Values estimated by a neural network for known or invented materials:

Task: estimate the ML-HSE06 with spin-orbit coupling where it matters, averaged at 300 K, over all directions result for RbEr2Cu3SnSe7 in P-1, No. 2.
Answer: avg. mh* at the HSE06 level 0.9 m₀

Q: What does ML-r²SCAN+rVV10 give for amorphous Al66B34 oxide (remark: a learned potential made the glass)?
A: The modulus of elasticity is 119 GPa.